# Neural-network predictions for materials that may not exist (not first-principles results)

Compound	Space group	Case	Theory	Remark	Result
PtMoO4	Cmcm	-	ML-r2SCAN+rVV10	-	bulk modulus K 52 GPa
dicalcium silicate	C2	(110) surface	ML-DFT (r2SCAN)	-	ionization energy 5.21 eV
In2GaAg6B3S12	I-4	-	ML-DFT (r2SCAN)	-	m_h 1.66 m0
C10H8N2	P21/c	-	ML-DFT (r2SCAN)	-	m_e* 3.7 m0
amorphous P45Al34B21 oxide	-	-	ML-r2SCAN+rVV10	a learned potential made the glass	Young's modulus E 58 GPa
Be8BAsSe2S6	P3m1	substitutional vanadium impurity at the Be site	ML-r2SCAN with HSE06 band edges	further charges may be stable	(1+/0) charge transition level above the VBM 0.93 eV
CaTi2BeO6	Amm2	-	ML-r2SCAN, averaged at 300 K, over all directions	-	avg. m_h* 2.09 m0
amorphous Si0.62Ca0.25Al0.13O0.674N0.674	-	-	ML-DFT (r2SCAN)	a learned potential made the glass	ε_s 9.4
Li2Ti2CdN4	I4/mmm	-	ML-DFT (r2SCAN)	-	electronic part of the relative permittivity at the r²SCAN level 7.94
Li4Cr3Ge3O12I	P-43n	Cr and Ge on each other's sites, charge: 0	ML-DFT (r2SCAN)	-	E_f (close antisite pair) 2.23 eV
ScB2(11-20) (P6/mmm) on top of Li3Sb(111) (Fm-3m)	-	-	ML-r2SCAN+rVV10	this method failed a lab check	work of separation W_sep 1.64 J m⁻²
C17H16N2S	P-1	-	ML-hybrid DFT (HSE06)	-	estimated E_gap 3.44 eV
Al(110)/monolayer BiOBr junction	-	-	ML-r2SCAN+rVV10	-	W_ad (unrelaxed) 0.31 J m⁻²
VFeGa	I4mm	-	ML-DFT (r2SCAN)	-	estimated E_gap 0.00 eV
Fe in Cu at 800 K	-	-	ML-DFT (r2SCAN)	-	ΔG_seg (bulk → GB) -0.14 eV
NiAl(110) on Y2Si2O7(111) (thortveitite structure)	-	-	ML-r2SCAN+rVV10 with HSE06 band edges	-	n-type Schottky barrier 2.30 eV
BaAg3Ga2	Cmcm	-	ML-DFT (r2SCAN)	-	estimated E_gap 0.00 eV
ErCu2Si2Pt3	C2/m	-	ML-DFT (r2SCAN)	-	shear modulus 57 GPa
tungsten pentoxide	I-4	(103) surface	ML-r2SCAN+U	-	surface formation energy 0.98 J m⁻²
Cu2MgSiSe3S	Cm	substitutional Al impurity at the Mg site, under the most favorable growth conditions for the defect	ML-r2SCAN with HSE06 band edges	further charges may be stable	defect formation enthalpy with the Fermi energy at midgap 1.01 eV
YGa6 on AlGaN2(0001)	-	-	ML-r2SCAN with HSE06 band edges	this method failed a lab check	n-type Schottky barrier 1.56 eV
KHoS2	R-3m	-	ML-DFT (r2SCAN)	-	m_e* 0.54 m0
Ra2La2O7	Imma	interstitial Ra	ML-r2SCAN with HSE06 band edges	further charges may be stable	(1+/0) charge transition level above the VBM 2.79 eV
K3CS3Cl	R-3c	(11-20) surface	ML-DFT (r2SCAN)	-	ionization energy 4.21 eV